Rough figures, taken from calculations and perturbed at random

crystal, space group, case, functional, remark, result
monoclinic HfO2, -, Ba on Hf's site next to a vacancy of O, approximate HSE06, -, ε(-2/-3) above the valence band maximum 5.64 eV
alpha-Al2O3, R-3c, hydrogen interstitial beside zinc on the aluminum site, approximate HSE06, -, +1/0 ionization level above the VBM 0.64 eV
4H-SiC, P63mc, F_C-P_C pair, approximate HSE06, F_C–P_C(+4) may not be converged, E(+4/+2) − E_VBM 0.47 eV
wurtzite AlN, -, first-neighbour pair formed by Ga substituting for Al and the N interstitial, approximate HSE06, -, transition level above valence band (+3/+2) 0.18 eV
diamond, -, Sn replacing a C atom next to the C vacancy, approximate HSE06, -, transition level above valence band (0/-1) 2.02 eV
monoclinic Ga2O3, -, one Ti atom in place of a host Ga atom and an empty O lattice site on neighbouring sites, approximate HSE06, -, ε(+1/0) referenced to the valence band edge 2.92 eV
zinc-blende AlAs, F-43m, V_Al-H_i pair, approximate HSE06, v_Al–H_i can rearrange into a lower defect, ε(0/-1) − E_V 0.34 eV
bixbyite In2O3, -, Ga_In substitution, approximate HSE06, -, (+1/0) level measured from the valence band maximum 0.28 eV
quartz-type GeO2, -, Al at a Ge site paired with a H interstitial, approximate HSE06, -, ε(+1/0) referenced to the valence band edge 0.74 eV
HfZrO4, Pc, "complex of the V_Zr defect and H at an interstitial site at nearest-neighbour separation, an ordered alloy", approximate HSE06, v_Zr–H_i(-5) may not be converged, -3/-5 charge-state transition energy above the VBM 4.98 eV
InGaZnO4, P2/m, "W in place of one In atom beside Sn at an In site, an ordered alloy", approximate HSE06, Sn_In–W_In(+4) may not be converged, ε(+4/+3) − E_V 1.64 eV
low quartz (SiO2), -, C_O-C_Si pair, approximate HSE06, C_O–C_Si(+4) may not be converged; the host may rearrange around C_O–C_Si(+4), "+4/+2 level, VBM-referenced 0.52 eV"